NiPdPtIr in F-43m by ML-r2SCAN meta-GGA -> dip reflectance 68 %
BaRh3Bi in Imma by ML-r2SCAN meta-GGA -> dip reflectance 48 %